# Estimates from a network trained on simulations for real and hypothetical materials (not simulated directly)

At the ML-r2SCAN+rVV10 level, BeOTe<sub>2</sub>Zn<sub>2</sub>(11-1) surface in Cc shows a VBM depth below vacuum of 5.5 eV. At the ML-r²SCAN level, K<sub>3</sub>B<sub>3</sub>O<sub>4</sub>(OH)<sub>4</sub>·2H<sub>2</sub>O(150) surface in Cmc2<sub>1</sub> shows a VBM depth below vacuum of 5.0 eV. According to ML-r²SCAN, the (110) face of magnesium gallium tin nitride MgGa<sub>2</sub>SnN<sub>4</sub> in Pmn2<sub>1</sub> has a VBM depth below vacuum of 5.4 eV. At the ML-r²SCAN level, the (0001) face of zinc molybdenum nitride ZnMoN<sub>2</sub> in P6<sub>3</sub>/mmc shows a VBM depth below vacuum of 4.3 eV. According to ML-r²SCAN, the (101) surface of RaZnO2 in Pnma has a VBM depth below vacuum of 3.6 eV. At the ML-r²SCAN level, the (110) surface of Na3Cu3As2S6 in I-43m shows a VBM depth below vacuum of 4.6 eV. At the ML-r²SCAN level, divanadium pentoxide(100) surface in Fm-3m shows a VBM depth below vacuum of 8.3 eV. According to ML-r²SCAN, the (010) face of calcium vanadium nitride Ca<sub>2</sub>VN<sub>3</sub> in Cc has a VBM depth below vacuum of 3.1 eV.